Neural-network predictions for known or invented materials

crystal, space group, functional, shear wave velocity [km/s]
BaCu2Hf2V, Cmcm, ML-DFT-r2SCAN, 1.95
Al3AsS6, Pmc21, ML-r2SCAN+rVV10, 2.78
SrPt2Al, P63/mmc, ML-DFT-r2SCAN, 1.98
V4Cr3CuW6, "R-3m, No. 166", ML-DFT-r2SCAN, 2.78
BaPt2AsP, "I4mm, No. 107", ML-DFT-r2SCAN, 1.93
HgPt2Se4, "C2/m, No. 12", ML-DFT-r2SCAN, 1.41
barium tellurite (BaTeO3), "P21/c, No. 14", ML-DFT-r2SCAN, 1.89
Tl2Rb2TeO5, "P42/mnm, No. 136", ML-DFT-r2SCAN, 1.53
Pu2Ti3Al5Ni2Te2, R-3, ML-DFT-r2SCAN, 2.77
Ca2NiGe8, "P4/mmm, No. 123", ML-DFT-r2SCAN, 2.31
Y6PTe3S2, "C2/m, No. 12", ML-DFT-r2SCAN, 2.90
Mn3Co, "P4/mmm, No. 123", ML-DFT-r2SCAN, 3.26
VWMo, "I4mm, No. 107", ML-DFT-r2SCAN, 3.00
CaIn5Ir2Rh4, "Cm, No. 8", ML-DFT-r2SCAN, 2.19
Ca2MgTiAl4Pd10, Pmn21, ML-DFT-r2SCAN, 2.32
CaCoOTe, Pna21, ML-r2SCAN+U, 2.23